* cubic K2GeCl6 in No. 225: ML-r2SCAN shear modulus 9 GPa
* Fd-3m MgAl2O4(110) on I4/m Hf5Te4(110): ML-r2SCAN+rVV10 (remark: this method failed a lab check) work of separation 1.2 J/m²
* Na2CuV2O7 in C2/c, (100) surface, from the bulk band edges: ML-r2SCAN ionization potential 5.5 eV
* film of YSb on Si(110): ML-r2SCAN with HSE06 band edges (remark: this method failed a lab check) electron barrier 0.6 eV
* triclinic C6H4AgN5(001) surface in No. 2: ML-r2SCAN+rVV10 ionization potential 5.7 eV
* β-Ga1.25Al0.75O3/β-AlGa0.5In0.5O3 heterojunction, strained to β-Ga2O3 (010): an ML model of a dielectric-dependent hybrid + SOC (remark: this method failed a lab check) hole barrier from the first layer into the second 0.1 eV
* bilayer ZnIn2Se4 (group 160): ML-r2SCAN+rVV10 (remark: this method failed a lab check) work of separation 0.34 J/m²
* RbAg2TaTe4 in I-42m: ML-r2SCAN+rVV10 (remark: without LO-TO splitting) top optical phonon 203 cm⁻¹